Estimated by a model fitted to DFT

Crystal	Method	Remark	Work of separation W_sep [J/m2]
Au (110) grown on ZnF₂ (100)	estimated r²SCAN+rVV10	this method failed a lab check: work of separation	0.46
TmMg (100) grown on W₅Si₃ (110)	estimated r²SCAN+rVV10	-	3.53
TaMoN (001) grown on bcc W (111)	estimated r²SCAN+rVV10	-	2.72
Ca (110) grown on InGaO₃ (112̄0)	estimated r²SCAN+rVV10	this method failed a lab check: work of separation	2.88